Within ML-r²SCAN+rVV10 with HSE06 band edges, an I4$_1$/a SrWO$_4$(001)/P6$_3$/mmc WSe$_2$(0001) stack is found to have a valence band offset ΔE$_v$ (positive if lower in the substrate) of -3.17 eV. Within ML-r²SCAN+rVV10 with HSE06 band edges, a Fm-3m PbSe(100)/P6$_3$/mmc MgMoN$_2$(10-12) stack is found to have a valence band offset ΔE$_v$ (positive if lower in the substrate) of -0.45 eV.